Estimated by a model fitted to DFT

Within estimated r2SCAN meta-GGA, Ni$_\text{i}$ migration in zincblende indium monophosphide (neutral charge state) is found to have a migration barrier of 0.74 eV.

The magnesium-lutetium pair (Mg$_\text{Hf}$–Lu$_\text{Hf}$) in m-hafnium(IV) oxide was studied in ML-HSE06 hybrid DFT, where its binding energy (positive if they attract) (Fermi level at mid-gap) equals -0.33 eV.

Within ML-HSE06 hybrid DFT, C migration by the vacancy mechanism in Si2N2O (Cmc21) (orthorhombic, on N's site, paired with a vacancy of N, charge 0) is found to have a migration barrier of 4.72 eV.

Al on In's site next to Ca on Ga's site in CuAu-I ordered InGaAs2 (P-4m2) (an ordered alloy) was studied in ML-HSE06 hybrid DFT, where its binding energy (positive if they attract) (Al_In(0) + Ca_Ga(-1) → Al_In–Ca_Ga(-1)) equals 0.08 eV.

Within ML-estimated HSE06 hybrid DFT, the lanthanum-titanium pair (La$_\text{i}$–Ti$_\text{La}$) in A-lanthanum sesquioxide is found to have a binding energy (positive if they attract) (Ti_La(+1) + La_i(+3) → Ti_La–La_i(+4)) of 0.48 eV.

The lithium-calcium pair (Li$_\text{Al}$–Ca$_\text{Al}$) in sapphire (aluminum(III) oxide) was studied in surrogate HSE06 hybrid DFT, where its binding energy (positive if they attract) (between neutral defects) equals 1.48 eV.

Interstitial vanadium diffusion in monoclinic zirconium(IV) oxide (5+ charge state) was studied in ML-r2SCAN meta-GGA, where its migration barrier equals 1.97 eV.

Ge on W's site next to interstitial Cr in 2H-WS2 (P63/mmc) was studied in ML-estimated HSE06 hybrid DFT (remark: shallow levels aren't counted), where its transition level above valence band (+1/0) equals 0 eV.